ML estimates for possibly hypothetical materials:

ML-r2SCAN with HSE06's shift gives a-In0.61La0.2Se0.19 (remark: a learned potential made the glass; this method failed a lab check) an estimated band gap energy by the Tauc method of 1.3 eV.
ML-r2SCAN with HSE06's shift predicts that a-As0.16Sb0.08Te0.76 (remark: a learned potential made the glass; this method failed a lab check) has an estimated band gap energy by the Tauc method of 0.6 eV.
ML-r2SCAN with HSE06's shift predicts that a-Na0.17Sb0.41Se0.42 (remark: a learned potential made the glass; this method failed a lab check) has an estimated band gap energy by the Tauc method of 1.2 eV.
ML-r2SCAN with HSE06's shift gives a-SiCaOxNy (Si:Ca = 86:14, O:N = 49:51) (remark: a learned potential made the glass; this method failed a lab check) an estimated band gap energy by the Tauc method of 5.1 eV.
ML-r2SCAN with HSE06's shift predicts that amorphous La70Hf18Ti12 oxide (remark: a learned potential made the glass; this method failed a lab check) has an estimated band gap energy by the Tauc method of 4.7 eV.
ML-r2SCAN with HSE06's shift gives a-In0.45Sb0.09Te0.46 (remark: a learned potential made the glass; this method failed a lab check) an estimated band gap energy by the Tauc method of 0.5 eV.
ML-r2SCAN with HSE06's shift predicts that amorphous Hf55Nb24Zr21 oxide (remark: a learned potential made the glass; this method failed a lab check) has an estimated band gap energy by the Tauc method of 4.4 eV.
ML-r2SCAN with HSE06's shift gives a-AlScSrOxNy (Al:Sc:Sr = 72:17:11, O:N = 40:60) (remark: a learned potential made the glass; this method failed a lab check) an estimated band gap energy by the Tauc method of 3.9 eV.
ML-r2SCAN with HSE06's shift gives amorphous La48Hf33Ni19 oxide (remark: a learned potential made the glass; this method failed a lab check) an estimated band gap energy by the Tauc method of 4.7 eV.
ML-r2SCAN with HSE06's shift gives a-As0.18Se0.31S0.51 (remark: a learned potential made the glass; this method failed a lab check) an estimated band gap energy by the Tauc method of 1.9 eV.
ML-r2SCAN with HSE06's shift predicts that a-Sn0.07Ge0.9Si0.03 (remark: a learned potential made the glass; this method failed a lab check) has an estimated band gap energy by the Tauc method of 0.4 eV.
ML-r2SCAN with HSE06's shift predicts that a-SiMgOxNy (Si:Mg = 85:15, O:N = 37:63) (remark: a learned potential made the glass; this method failed a lab check) has an estimated band gap energy by the Tauc method of 5.0 eV.
ML-r2SCAN with HSE06's shift predicts that a-ZnBaOxNy (Zn:Ba = 93:7, O:N = 80:20) (remark: a learned potential made the glass; this method failed a lab check) has an estimated band gap energy by the Tauc method of 2.1 eV.
ML-r2SCAN with HSE06's shift gives a-Si0.57Nb0.23Al0.15Y0.05O2.015 (remark: a learned potential made the glass; this method failed a lab check) an estimated band gap energy by the Tauc method of 4.7 eV.
ML-r2SCAN with HSE06's shift predicts that a-Zr0.55Ca0.16Ge0.15P0.14O1.91 (remark: a learned potential made the glass; this method failed a lab check) has an estimated band gap energy by the Tauc method of 5.4 eV.
ML-r2SCAN with HSE06's shift predicts that a-Si0.65B0.27Al0.08O1.825 (remark: a learned potential made the glass; this method failed a lab check) has an estimated band gap energy by the Tauc method of 7.8 eV.
ML-r2SCAN with HSE06's shift gives a-HfTeOxNy (Hf:Te = 54:46, O:N = 50:50) (remark: a learned potential made the glass; this method failed a lab check) an estimated band gap energy by the Tauc method of 2.7 eV.
ML-r2SCAN with HSE06's shift predicts that a-Ge0.08Te0.25Se0.67 (remark: a learned potential made the glass; this method failed a lab check) has an estimated band gap energy by the Tauc method of 1.0 eV.
ML-r2SCAN with HSE06's shift gives a-As0.15Sb0.19Te0.66 (remark: a learned potential made the glass; this method failed a lab check) an estimated band gap energy by the Tauc method of 0.6 eV.
ML-r2SCAN with HSE06's shift gives a-Hf0.65Al0.21Zr0.12Ti0.02O1.895 (remark: a learned potential made the glass; this method failed a lab check) an estimated band gap energy by the Tauc method of 4.9 eV.
ML-r2SCAN with HSE06's shift predicts that amorphous Ti89Co11 oxide (remark: a learned potential made the glass; this method failed a lab check) has an estimated band gap energy by the Tauc method of 3.9 eV.
ML-r2SCAN with HSE06's shift predicts that amorphous Al84Si11Hf5 oxynitride with 50% N (remark: a learned potential made the glass; this method failed a lab check) has an estimated band gap energy by the Tauc method of 4.4 eV.
ML-r2SCAN with HSE06's shift predicts that amorphous Si83Sr17 oxide (remark: a learned potential made the glass; this method failed a lab check) has an estimated band gap energy by the Tauc method of 6.7 eV.
ML-r2SCAN with HSE06's shift predicts that La0.66Sb0.14B0.2 metallic glass (remark: a learned potential made the glass; this method failed a lab check) has an estimated band gap energy by the Tauc method of 2.2 eV.
ML-r2SCAN with HSE06's shift gives amorphous Si63B24Ni9Zr4 oxide (remark: a learned potential made the glass; this method failed a lab check) an estimated band gap energy by the Tauc method of 6.0 eV.
ML-r2SCAN with HSE06's shift gives a-Sb0.12Te0.47Se0.41 (remark: a learned potential made the glass; this method failed a lab check) an estimated band gap energy by the Tauc method of 0.7 eV.
ML-r2SCAN with HSE06's shift predicts that a-In0.02Se0.98 (remark: a learned potential made the glass; this method failed a lab check) has an estimated band gap energy by the Tauc method of 1.4 eV.
ML-r2SCAN with HSE06's shift gives a-Ti0.46Ta0.27Ga0.27O2 (remark: a learned potential made the glass; this method failed a lab check) an estimated band gap energy by the Tauc method of 4.3 eV.
ML-r2SCAN with HSE06's shift gives a-Al0.72Li0.28O1.22 (remark: a learned potential made the glass; this method failed a lab check) an estimated band gap energy by the Tauc method of 5.6 eV.
ML-r2SCAN with HSE06's shift predicts that amorphous Hf63Si23Pb14 oxide (remark: a learned potential made the glass; this method failed a lab check) has an estimated band gap energy by the Tauc method of 4.7 eV.
ML-r2SCAN with HSE06's shift predicts that a-Si0.36Hf0.33Al0.31O1.845 (remark: a learned potential made the glass; this method failed a lab check) has an estimated band gap energy by the Tauc method of 6.0 eV.
ML-r2SCAN with HSE06's shift predicts that a-Sc0.41Hf0.31Si0.28O1.795 (remark: a learned potential made the glass; this method failed a lab check) has an estimated band gap energy by the Tauc method of 5.7 eV.